Neural-network predictions for possibly hypothetical materials (not first-principles results)

ML-r2SCAN+rVV10 with HSE06 band edges run on RuSb2(010) on ZnWO4(110), coincidence cell 2 finished: conduction offset (film less substrate) = -0.71 eV
ML-r2SCAN+rVV10 with HSE06 band edges run on tetragonal GeO2(101) on CaMg2Sb2(0001), coincidence cell 2 finished: conduction offset (film less substrate) = -0.77 eV